LaAl0.5In0.5O3/CaSnO3 heterostructure, strained to LaAlO3 (001) by an ML model of a dielectric-dependent hybrid + SOC (remark: this method failed a lab check) → valence-band edge of LaAl0.5In0.5O3 above that of CaSnO3 0.71 eV
CaTiO3/LiSbO3 heterostructure, strained to SrHfO3 (001) by an ML model of a dielectric-dependent hybrid + SOC (remark: this method failed a lab check) → valence-band edge of CaTiO3 above that of LiSbO3 0.58 eV
La0.5Bi0.5Al0.75Sc0.25O3/La0.5Bi0.5GaO3 heterostructure, strained to SrHfO3 (001) by an ML model of a dielectric-dependent hybrid + SOC (remark: this method failed a lab check) → valence-band edge of La0.5Bi0.5Al0.75Sc0.25O3 above that of La0.5Bi0.5GaO3 -0.29 eV
Y0.5Bi0.5ScO3/K0.5Na0.5SbO3 on SrTiO3(001) by an ML model of a dielectric-dependent hybrid + SOC (remark: this method failed a lab check) → valence-band edge of Y0.5Bi0.5ScO3 above that of K0.5Na0.5SbO3 1.67 eV
LaGa0.25Sc0.75O3/SrSnO3 heterostructure, strained to SrHf0.75Ti0.25O3 (001) by an ML model of a dielectric-dependent hybrid + SOC (remark: this method failed a lab check) → valence-band edge of LaGa0.25Sc0.75O3 above that of SrSnO3 0.67 eV
BiScO3/SrSnO3 heterostructure, strained to BiScO3 (001) by an ML model of a dielectric-dependent hybrid + SOC (remark: this method failed a lab check) → valence-band edge of BiScO3 above that of SrSnO3 1.43 eV
Sr0.5Pb0.5Sn0.75Ti0.25O3/AgSbO3 on NdGaO3(001) by an ML model of a dielectric-dependent hybrid + SOC (remark: this method failed a lab check) → valence-band edge of Sr0.5Pb0.5Sn0.75Ti0.25O3 above that of AgSbO3 0.17 eV
KTa0.5Nb0.5O3/SrHf0.75Sn0.25O3 heterostructure, strained to Ba0.5Pb0.5TiO3 (001) by an ML model of a dielectric-dependent hybrid + SOC (remark: this method failed a lab check) → valence-band edge of KTa0.5Nb0.5O3 above that of SrHf0.75Sn0.25O3 0.41 eV